{"formula": "TaIr on InAlAs2(001)", "xc": "ML-DFT (r2SCAN)", "interface energy [J/m^2]": 1.2}
{"formula": "CoAl(110) in contact with VC(110)", "xc": "ML-r2SCAN+rVV10", "remark": "this method failed a lab check", "interface separation energy [J/m^2]": 4.3}
{"formula": "1L BiOBr supported on Sc(0001)", "xc": "ML-r2SCAN+rVV10 with HSE06 band edges", "remark": "this method failed a lab check", "barrier height ΦBn [eV]": -0.7}
{"formula": "amorphous SiO2/HfO2 with an oxide layer of 50% Tb and 50% Zr", "xc": "ML-DFT (r2SCAN)", "remark": "a learned potential made the glass; this method failed a lab check; the HfO2 is largely crystalline", "threshold-voltage change (ΔVTH) [V]": -0.25}
{"formula": "1L HfS2 supported on Pb(111)", "xc": "ML-r2SCAN+rVV10 with HSE06 band edges", "remark": "this method failed a lab check", "barrier height ΦBn [eV]": 0.3}
{"formula": "monoclinic PdTeO4", "sg": "C2/c", "case": "interstitial O", "xc": "ML-hybrid DFT (HSE06)", "remark": "further charges may be stable", "acceptor ionization energy (0/-) [eV]": 1.5}
{"formula": "orthorhombic Cu2Zn3O4", "sg": "Pmc21", "case": "(610) face", "xc": "ML-DFT (r2SCAN)", "vacuum work function [eV]": 4.8}
{"formula": "tetragonal NH4F", "sg": "P4/nmm", "xc": "ML-r2SCAN+rVV10", "remark": "without LO-TO splitting", "ω_max(Γ) [cm^-1]": 3540}